ML-r²SCAN predicts that SrHBr (space group P4/nmm) (at 300 K) has an ω at 90% κph accumulation of 120 1/cm.

ML-r²SCAN gives monoclinic V9Si6Sb4S28 (space group P21/c) (at a temperature of 300 K) an ω at 90% κph accumulation of 120 1/cm.

ML-r²SCAN+rVV10 predicts that triclinic Cs3Rb3As4Cl18 (space group P-1) (at a temperature of 300 K) has an ω at 90% κph accumulation of 79 1/cm.

ML-r²SCAN predicts that monoclinic La2GeS5 (space group C2/c) (at a temperature of 300 K) has an ω at 90% κph accumulation of 89 1/cm.

ML-r²SCAN+rVV10 gives tetragonal CsLaTe4 (space group P4/nbm) (at a temperature of 300 K) an ω at 90% κph accumulation of 70 1/cm.

ML-r²SCAN+U predicts that MgCoF5 (space group C2/c) (at 300 K) has an ω at 90% κph accumulation of 358 1/cm.

ML-r²SCAN+U gives orthorhombic YAlGeO5 (space group Pbam) (at a temperature of 300 K) an ω at 90% κph accumulation of 227 1/cm.

ML-r²SCAN+rVV10 gives Sr5Ca3Te8 (space group R-3m) (at 300 K) an ω at 90% κph accumulation of 91 1/cm.

ML-r²SCAN+rVV10 predicts that tetragonal BiGdS4 (space group P4/nbm) (at a temperature of 300 K) has an ω at 90% κph accumulation of 146 1/cm.

ML-r²SCAN+U predicts that SrMnP2O7 (space group P2) (at 300 K) has an ω at 90% κph accumulation of 180 1/cm.

ML-r²SCAN predicts that monoclinic Nd3UO6I3 (space group C2/c) (at a temperature of 300 K) has an ω at 90% κph accumulation of 302 1/cm.

ML-r²SCAN gives monoclinic MgAg2Hg2F13 (space group Cm) (at a temperature of 300 K) an ω at 90% κph accumulation of 147 1/cm.

ML-r²SCAN gives FeAs2 (space group Pnnm) (at 300 K) an ω at 90% κph accumulation of 231 1/cm.

ML-r²SCAN predicts that hexagonal WN2 (space group P63/mmc) (at a temperature of 300 K) has an ω at 90% κph accumulation of 226 1/cm.

ML-r²SCAN gives orthorhombic Sc5Y3S12 (space group I212121) (at a temperature of 300 K) an ω at 90% κph accumulation of 138 1/cm.

ML-r²SCAN+rVV10 predicts that tetragonal Ga3AlSb4 (space group I-42m) (at a temperature of 300 K) has an ω at 90% κph accumulation of 75 1/cm.

ML-r²SCAN+rVV10 gives Ba3Al2As4 (space group C2/c) (at 300 K) an ω at 90% κph accumulation of 103 1/cm.

ML-r²SCAN+U gives triclinic Sr2Mn4FeO11 (space group P-1) (at a temperature of 300 K) an ω at 90% κph accumulation of 236 1/cm.

ML-r²SCAN+rVV10 gives orthorhombic RbPrZnTe3 (space group Cmcm) (at a temperature of 300 K) an ω at 90% κph accumulation of 86 1/cm.

ML-r²SCAN+rVV10 predicts that tetragonal Cd2SnSiP4 (space group I-4) (at a temperature of 300 K) has an ω at 90% κph accumulation of 73 1/cm.

ML-r²SCAN gives trigonal AcLaBi4Se6O6 (space group P-31m) (at a temperature of 300 K) an ω at 90% κph accumulation of 173 1/cm.

ML-r²SCAN+rVV10 gives orthorhombic Zn7SnHg7S15 (space group Pmc21) (at a temperature of 300 K) an ω at 90% κph accumulation of 120 1/cm.

ML-r²SCAN predicts that monoclinic CaTa2O3(PO4)2 (space group C2/c) (at a temperature of 300 K) has an ω at 90% κph accumulation of 240 1/cm.

ML-r²SCAN+U predicts that monoclinic Rh2OF4 (space group C2/c) (at a temperature of 300 K) has an ω at 90% κph accumulation of 157 1/cm.

ML-r²SCAN+rVV10 predicts that tetragonal Cs3Mg2Br7 (space group I4/mmm) (at a temperature of 300 K) has an ω at 90% κph accumulation of 121 1/cm.

ML-r²SCAN predicts that triclinic RbNTeO3F4 (space group P-1) (at a temperature of 300 K) has an ω at 90% κph accumulation of 167 1/cm.

ML-r²SCAN predicts that monoclinic MgTa2O5 (space group P2/c) (at a temperature of 300 K) has an ω at 90% κph accumulation of 174 1/cm.

ML-r²SCAN+rVV10 predicts that Cs2S5 (space group P212121) (at 300 K) has an ω at 90% κph accumulation of 50 1/cm.

ML-r²SCAN gives Rb3W3N7 (space group I4mm) (at 300 K) an ω at 90% κph accumulation of 336 1/cm.

ML-r²SCAN+U predicts that CaMnP2O7 (space group P21/c) (at 300 K) has an ω at 90% κph accumulation of 178 1/cm.

ML-r²SCAN+rVV10 gives orthorhombic CsTbCdS3 (space group Cmcm) (at a temperature of 300 K) an ω at 90% κph accumulation of 123 1/cm.

ML-r²SCAN predicts that matlockite-type BaHCl (at a temperature of 300 K) has an ω at 90% κph accumulation of 99 1/cm.